Surrogate-model predictions

orthorhombic Co₂Si (001)/cubic HfN (100) junction
functional: ML-estimated r²SCAN+rVV10
work of separation (WoS): 2.98 J/m2

Ba(110) on NaCl(001) (rock salt structure)
functional: ML-estimated r²SCAN+rVV10
remark: this method failed a lab check: a work of adhesion's change between two substrates
interfacial cleavage energy: 0.27 J/m2

tetragonal NbP (103)/monoclinic Sc₂Si₂O₇ (110) junction
functional: ML-estimated r²SCAN+rVV10
remark: this method failed a lab check: work of separation
work of separation (WoS): 0.66 J/m2

Im-3m W(110) on P2/c InNbO4(110)
functional: ML-estimated r²SCAN+rVV10
remark: this method failed a lab check: work of separation
work of separation (WoS): 1.98 J/m2

Fe (110) on LaOBr (001)
functional: ML-estimated r²SCAN+rVV10
remark: this method failed a lab check: a work of adhesion's change between two substrates
interfacial cleavage energy: 0.65 J/m2

cubic TmAu (111)/cubic FeRh (110) junction
functional: ML-estimated r²SCAN+rVV10
work of separation (WoS): 2.94 J/m2

Li (110) on Mo₂C (101)
functional: ML-estimated r²SCAN+rVV10
remark: this method has passed no lab check, and failed one on pairs that react
interfacial cleavage energy: 2.46 J/m2

cubic TiRu (100)/cubic GaP (110) junction
functional: ML-estimated r²SCAN+rVV10
remark: this method failed a lab check: work of separation
work of separation (WoS): 3.09 J/m2

cubic LiI (110)/stannite Cu₂CdGeTe₄ (001) junction
functional: ML-estimated r²SCAN+rVV10
work of separation (WoS): 0.35 J/m2

orthorhombic TiSi (001)/monoclinic Ni₅Ge₃ (110) junction
functional: ML-estimated r²SCAN+rVV10
work of separation (WoS): 3.02 J/m2

R-3m PtCoO2(0001) on Fm-3m Cu(110)
functional: ML-estimated r²SCAN+rVV10
work of separation (WoS): 4.79 J/m2

hexagonal AlB₂ (101̄2)/monoclinic Ga₄GeO₈ (001) junction
functional: ML-estimated r²SCAN+rVV10
remark: this method failed a lab check: work of separation
work of separation (WoS): 2.93 J/m2

AlB2-type YSi₂ (101̄0)/cubic TaC (100) junction
functional: ML-estimated r²SCAN+rVV10
work of separation (WoS): 1.49 J/m2

CsCl-type NdZn (110)/tetragonal NiSi₃P₄ (102) junction
functional: ML-estimated r²SCAN+rVV10
remark: this method failed a lab check: work of separation
work of separation (WoS): 2.09 J/m2

tetragonal LiOH (001)/tetragonal K₂HgO₂ (001) junction
functional: ML-estimated r²SCAN+rVV10
work of separation (WoS): 0.42 J/m2

β′-TaRu (101)/cubic KCl (100) junction
functional: ML-estimated r²SCAN+rVV10
remark: this method failed a lab check: work of separation
work of separation (WoS): 0.72 J/m2